# Learned estimates of DFT results for known or invented materials (not first-principles results)

[ML-r2SCAN] Tm-Cu-Mg compound Tm3Cu3Mg8 (space group Immm), (001) facet: H adsorption energy (r2SCAN) = -0.81 eV
[an ML model of the study of adsorption in HSE06 (starting from r2SCAN+rVV10's structures)] As1 Ca1 Cr1 Ta1 (space group Pmn2_1), (011) facet: HSE06-calculated sulfur adsorption energy ΔE_S = -3.15 eV
[an ML model of the study of adsorption in HSE06+D4 (starting from r2SCAN's structures)] Cu21Mg19 (space group P1), (001) surface: CO adsorption energy (HSE06+D4) = -0.86 eV
[ML-RPBE] actinium indium sulfide (AcInS3) (space group Pnma), (111) facet: RPBE-calculated hydrogen adsorption energy ΔE_H* = 0.37 eV
[ML-RPBE] Ti6MnGe (space group Pmmn), (010) surface: RPBE-calculated chlorine adsorption energy ΔE_Cl* = -2.52 eV
[an ML model of the study of adsorption in HSE06+D4 (starting from r2SCAN's structures)] Ni-Ag-Ir-Pd compound NiAgIr3Pd (space group Imm2), (010) facet: HSE06+D4 adsorption energy of sulfur = -1.35 eV
[ML-r2SCAN] HfRu2Sb (space group Fm-3m), (110) surface: O adsorption energy (r2SCAN) = -1.16 eV
[ML-r2SCAN] actinium germanide (AcGe3) (space group R-3m), (01-15) facet: H adsorption energy (r2SCAN) = 0.00 eV
[ML-RPBE] ZnPb4S8 (space group F-43m), (100) surface: RPBE-calculated hydrogen adsorption energy ΔE_H* = -0.45 eV
[ML-RPBE] Cr2Rh6Pt (space group C2/m), (110) surface: RPBE-calculated chlorine adsorption energy ΔE_Cl* = -1.25 eV
[ML-RPBE] barium zinc sulfide (BaZnS2) (space group Cmcm), (010) facet: RPBE-calculated hydrogen adsorption energy ΔE_H* = 1.44 eV
[ML-r2SCAN] ordered Ta2Te0.5Se0.5 (space group P4mm), (001) facet: O adsorption energy (r2SCAN) = 1.27 eV
[ML-RPBE] Ti3TcCo2 (space group Cmmm), (010) surface: RPBE-calculated hydrogen adsorption energy ΔE_H* = -0.77 eV
[ML-r2SCAN] thorium copper germanide (ThCu2Ge2) (space group I4/mmm), (103) facet: H2O adsorption energy (r2SCAN) = -0.86 eV
[ML-RPBE] Ag2 Ge1 Se4 Zn1 (space group I-42m), (001) facet: RPBE-calculated hydrogen adsorption energy ΔE_H* = 1.09 eV
[ML-RPBE] C16 Fe1 K2 La1 V2 (space group C2/m), (110) facet: RPBE-calculated hydrogen adsorption energy ΔE_H* = -0.41 eV
[ML-RPBE] ordered K0.25Li1.75Zr0.125Ti0.875S3 (space group Pnma), (210) facet: RPBE-calculated hydrogen adsorption energy ΔE_H* = 0.23 eV
[an ML model of the study of adsorption in HSE06 (starting from r2SCAN's structures)] SiCu47Ga6 (space group P-6), (22-41) surface: HSE06 adsorption energy of NH3 = -0.78 eV
[an ML model of the study of adsorption in HSE06+D4 (starting from r2SCAN's structures)] Cu5Al (space group Pnma), (120) surface: COOH adsorption energy (HSE06+D4) = -1.16 eV
[ML-r2SCAN] trinickel phosphide (space group Pm-3m), (210) facet: H adsorption energy (r2SCAN) = -0.77 eV
[an ML model of the study of adsorption in HSE06 (starting from r2SCAN's structures)] At1 Li1 Ni1 Sb1 Y1 (space group F-43m), (211) facet: HSE06 adsorption energy of OH = -1.41 eV
[ML-RPBE] Nb2MoBC2 (space group Cmcm), (101) surface: RPBE-calculated oxygen adsorption energy ΔE_O* = -0.71 eV
[an ML model of the study of adsorption in HSE06 (starting from r2SCAN's structures)] Al-Co-Pt-W compound Al4Co6Pt8W3 (space group P4/mmm), (001) facet: HSE06 adsorption energy of CO = -1.23 eV
[ML-RPBE] Ca7Cd7Ge14AsP30 (space group I-4), (100) surface: energy of adsorption of CH3 (GGA-RPBE) = 0.29 eV
[ML-r2SCAN] LiCu2SbO4 (space group C2/c), (100) surface: S adsorption energy (r2SCAN) = 0.58 eV
[ML-r2SCAN] Er-Lu-Fe-Au compound ErLuFe3Au (space group P6_3/mmc), (0001) facet: CH3 adsorption energy (r2SCAN) = -0.02 eV
[ML-RPBE] La5AuTe4 (space group I4/m), (310) surface: energy of adsorption of CH3 (GGA-RPBE) = 0.64 eV
[ML-RPBE] yttrium rhodium silicide (YRhSi) (space group Pnma), (010) facet: RPBE-calculated nitrogen adsorption energy ΔE_N* = -1.10 eV
[an ML model of the study of adsorption in HSE06 (starting from r2SCAN's structures)] P1 S2 Sc6 Se3 (space group C2/m), (11-2) facet: HSE06 adsorption energy of COOH = -1.28 eV
[ML-RPBE] Bi1 S3 Sb1 (space group R3m), (01-18) facet: RPBE-calculated carbon adsorption energy ΔE_C* = 4.33 eV
[ML-RPBE] Ag24 P7 Rh1 Te32 (space group P1), (011) facet: RPBE-calculated hydrogen adsorption energy ΔE_H* = -0.02 eV
[ML-r2SCAN] InGa3As4 (space group P-43m), (310) surface: NH2 adsorption energy (r2SCAN) = 0.11 eV